* FeNi3Sn4 in P2/m: ML-r²SCAN interband ε2 (0.5 eV) 65
* SrNiIn5 in P4/mmm: ML-r²SCAN states at Fermi level 0.37 per eV per atom
* Pb5GeSe6 in C2/m: ML-HSE predicted band gap with spin-orbit coupling 0.1 eV
* Cs5KCl6 in C2/m: ML-r²SCAN + spin-orbit coupling valence spin splitting 0.0 meV